| compound | space group | system | method | result |
|---|---|---|---|---|
| orthorhombic Mg3MoN4 | No. 31 | - | ML-r²SCAN | intensity of the strongest IR band 2181 km/mol |
| AuClTe | P-1 | - | ML-r2SCAN+rVV10 | imaginary permittivity ε″ at 633 nm 9.6 |
| SrAuGa2Al | I-4m2 | - | ML-r²SCAN | S-wave velocity VS 2.26 km/s |
| tetragonal Ba4Mg3Al4O12 | No. 139 | - | ML-r²SCAN | in-plane (ab) hole effective mass 1.22 m0 |
| Ga0.25In0.75Sb/AlSb heterojunction on a (001) InSb substrate | - | - | ML-HSE06+SOC | estimated band gap of AlSb 0.71 eV |
| orthorhombic TeAs2At2O | No. 64 | - | ML-r2SCAN+SOC | conduction-band spin splitting 0.0 meV |
| tetragonal La2NiCu | No. 123 | - | ML-r²SCAN | reflectance at 650 nm 50.1 % |
| tetragonal MnTiN | No. 129 | - | ML-r²SCAN | net magnetic moment μ 0.001 μ_B/atom |
| TaGaAg2Au10 | P-1 | - | ML-r²SCAN | density ρ 16.6 g/cm^3 |
| tetragonal ZrNiIrPt | No. 119 | - | ML-r²SCAN | cohesive energy including spin-orbit coupling 6.16 eV per atom |
| orthorhombic Tm3Pd4P3 | No. 62 | - | ML-r²SCAN | ν 0.305 |
| triclinic Sr3VZn2Co2Sb2O15 | No. 1 | - | ML-r2SCAN+U | lower limit of lattice thermal conductivity 1.19 W m⁻¹ K⁻¹ |
| BaLa5Zn6 | Cmmm | - | ML-r²SCAN | P-wave velocity VP 3.45 km/s |
| tetragonal AgInSiSe4 | No. 82 | neutral missing Se atom (v_Se) | ML-r²SCAN | change in total cell magnetization due to one vacancy 0.002 μB |
| rhombohedral Sc3S2 | No. 167 | - | ML-r²SCAN | volume-normalized absorption cross section of a small nanosphere in water (400–700 nm) 26.9 μm²/μm³ |
| triclinic C4H12BKO12Ba | No. 1 | - | ML-r2SCAN+rVV10 and r2SCAN | hydrostatic charge coefficient dh (absolute value) 3.51 pC/N |